Estimates, from a fitted model

For each compound: ML-estimated a-axis lattice constant [Å]; ML-estimated point of fusion [K]; ML-estimated hardness [GPa]; ML-estimated Young's modulus [gigapascals]
Sn4B3Ru7 (space group P63/m), 7.91 1700 8.6 231
B6Te10W (space group P3121, trigonal), 9.43 1000 3.63 47.8
C0.7Ge0.3Hf (space group Fm-3m), 3.298 3000 5.2 313
Fe3As2 (space group P4/m, tetragonal), 6.45 1200 4.97 120
Rb2Y5ClO11 (space group P4/mbm), 9.54 1900 5.6 117
HfZrSb (space group I4/mmm), 4.006 2300 4.98 136
RbCaI3 (space group Pm-3m, cubic), 6.51 880 0.447 18.4
In0.06Ti0.94 (space group P63/mmc), 4.556 1700 2.90 120
BaAlGaSe4 (space group P6322, hexagonal), 7.73 1400 2.38 47.9
ScSnGe2 (space group Fm-3m, cubic), 4.100 1100 1.66 79
chalcopyrite BeGeP2, 5.235 1600 12.0 159
KNiC2 (space group P42/mmc, tetragonal), 4.447 1100 3.67 46.6
HIn(CN)4 (space group P-43m, cubic), 8.01 340 1.34 8.6
NaCaCuPt6 (space group P-31c, trigonal), 6.139 1600 4.92 157
AlGd (space group Pm-3m, cubic), 4.334 1500 2.82 92
SrBi12Ru4 (space group Im-3), 9.60 1000 2.23 78
EuSnSb (space group P4/nmm, tetragonal), 4.767 1300 2.08 60
SrFCl0.6Br0.4 (space group P4/nmm), 4.280 1200 1.10 63
Sr0.9La0.1FeO2.934 (space group Pm-3m, cubic), 3.917 1800 9.0 200
TmMg2Ga9 (space group P63/mmc, hexagonal), 5.796 850 3.32 83
VGaO4 (space group I41/amd, tetragonal), 6.31 1400 8.4 153
Y2SnGe2 (space group P4/mbm), 7.48 1400 3.33 98
SmNi9Ge4 (space group I4/mcm), 7.29 1500 7.1 169
KZnBi (space group P4/nmm), 4.696 920 1.09 34.4
Hf5SnSr5 (space group P-6m2), 6.85 1400 1.85 52
Nb6.53Ni6.47 (space group R-3m, rhombohedral), 4.287 1700 9.5 204
Fe0.09Al2.91Bi5Cl12 (space group R-3c, rhombohedral), 12.25 550 1.07 18.8
Pb0.952Bi0.048 (space group Fd-3m), 7.89 530 0.457 28.7
Rb2NaTbBr6 (space group Fm-3m, cubic), 10.89 1000 0.475 21.1
YbSnCu4 (space group F-43m), 7.55 1200 4.39 120
HoMo2Al4 (space group I4/mmm, tetragonal), 7.19 1900 6.6 205
Yb2CdPb (space group Fm-3m), 5.894 1200 1.21 55